| Crystal | Space group | System | Method | Remark | Result |
|---|---|---|---|---|---|
| HfTiFeRu(101) | P4mm | - | ML-RPBE | - | hydrogen adsorption energy calculated with the RPBE functional -0.86 eV |
| F-43m ZnS(100) on P-421m BaSe3(100) | - | - | ML-r2SCAN+rVV10 with HSE06 band edges | - | ΔE_v (ZnS relative to BaSe3) -0.50 eV |
| Y3Hf6Pb5 | Immm | - | ML-HSE06 | - | predicted VBM–CBM gap 0.00 eV |
| Y3In3Se2S2I9 | C2/c | - | ML-r2SCAN+rVV10 | - | incompressibility 15.5 GPa |
| La2MgIrO6(100) | P21/c | - | ML-r2SCAN | - | ionization potential 4.00 eV |
| BTeN | P-1 | - | ML-HSE06 | - | predicted VBM–CBM gap 0.17 eV |
| Hf7Ti8Zn2O32 | Pnc2 | - | ML-r2SCAN | - | low-frequency dielectric constant 38.4 |
| Y8As9S7 | Pm | - | ML-r2SCAN+D4 | - | shear modulus 50 GPa |
| SiB4CP4 | Cm | - | ML-r2SCAN+rVV10 | - | predicted VBM–CBM gap 1.03 eV |
| TiTa2Al2 | P4/mbm | - | ML-r2SCAN | - | incompressibility 161 GPa |
| rhombohedral Ni3Se2(10-11)/B2 HoMg(111) interface, coincidence cell 4 | - | - | ML-r2SCAN+rVV10 | this method failed a lab check | ideal work of separation 3.06 J/m^2 |
| Fm-3m Cs2PbCl6(100) on Pbcm CaNb2O4(100) | - | - | ML-r2SCAN+rVV10 with HSE06 band edges | - | ΔE_v (Cs2PbCl6 relative to CaNb2O4) -2.00 eV |
| cubic SiGe(110) covered by tetragonal Ga2AsP(100) [zincblende (110)] | - | - | ML-r2SCAN+rVV10 with HSE06 band edges | - | ΔE_v (Ga2AsP relative to SiGe) -0.49 eV |
| Ag2CdSnSe3S | Cm | substitutional nitrogen on the selenium site (N_Se) | ML-HSE06 | further charges may be stable | transition level ε(0/−) measured from the VBM 0.36 eV |
| CsWAsO6 | Ima2 | - | ML-r2SCAN | - | ε_inf 4.14 |
| Fm-3m Na2S(111) on I41/amd LuPO4(110), fit 2 | - | - | ML-r2SCAN+rVV10 with HSE06 band edges | - | ΔE_v (Na2S relative to LuPO4) 3.49 eV |
| Cs3Si3BiMo6O27 | I-43m | substitutional selenium on the bismuth site (Se_Bi) | ML-DD-RSH-CAM | further charges may be stable | transition level ε(+/0) measured from the VBM 3.70 eV |
| CsBaYMoO6 | F-43m | temperature: 300 | ML-r2SCAN | - | direction-averaged phonon thermal conductivity of the isotopically pure crystal at 300 K from the Boltzmann transport equation with r2SCAN 3.3 W/mK |
| InPd2F6 | Imm2 | - | ML-r2SCAN | - | hole eff. mass 5.0 m_0 |
| LiMg7Te7Cl | Cm | - | ML-r2SCAN and r2SCAN+rVV10 | - | low-frequency dielectric constant 7.0 |
| Nb2ReOs | Fm-3m | - | ML-r2SCAN | - | resistivity ρ at 300 K 19.8 uOhm cm |
| cubic LaNi2(100)/triclinic HfZrO4(101) [baddeleyite (-101)] stack | - | - | ML-r2SCAN+rVV10 with HSE06 band edges | this method failed a lab check | n-type Schottky barrier 0.93 eV |
| interface of β-Al1.25In0.25Ga0.5O3 with β-Ga1.75Al0.25O3 (substrate: β-Al0.5Ga1.5O3(010)) | - | - | an ML model of a dielectric-dependent hybrid+SOC | this method failed a lab check | ΔE_v (β-Al1.25In0.25Ga0.5O3 relative to β-Al0.25Ga1.75O3) -0.16 eV |
| silicon yttrium lanthanum oxide glass (Y/(Si+Y+La) = 0.16, La/(Si+Y+La) = 0.13) | - | - | ML-r2SCAN | a learned potential made the glass | formation energy per atom (ΔE_f) -3.16 eV per atom |
| CsSrCuBr4(10-1) | P21/m | - | ML-r2SCAN+rVV10 | - | surface energy σ 0.23 J/m^2 |
| CaScP(213) | I4/mmm | - | ML-r2SCAN+rVV10 | - | work function φ 2.88 eV |
| AlZrBON glass (20.5 at.% Al, 13.5 at.% Zr, 4.6 at.% B, 54.6 at.% O and 6.7 at.% N) | - | - | ML-r2SCAN with HSE06's shift | a learned potential made the glass; this method failed a lab check | predicted Tauc bandgap E_g 4.54 eV |
| Ca5In2Sb6 | Pbam | - | ML-r2SCAN+rVV10, quasi-harmonic to first order | - | α_V/3 at 300 K (r2SCAN) 14.4 ppm/°C |
| Mg3Be2Si5F30 | Cm | - | ML-HSE06 | - | ε_inf 1.86 |
| silicon tantalum oxide glass (Ta/(Si+Ta) = 0.2) | - | - | ML-r2SCAN+rVV10 | a learned potential made the glass | density 3.31 g/cm^3 |
| I41/amd TiO2(101) on Fd-3m C(100) | - | - | ML-r2SCAN+rVV10 with HSE06 band edges | - | ΔE_v (TiO2 relative to C) -2.06 eV |
| interface of InSb0.25As0.75 with In0.5Al0.5As0.5Sb0.5 (substrate: InP0.5625Sb0.4375(110)) | - | - | ML-HSE06+SOC | this method failed a lab check | ΔE_v (InAs0.75Sb0.25 relative to In0.5Al0.5As0.5Sb0.5) 0.11 eV |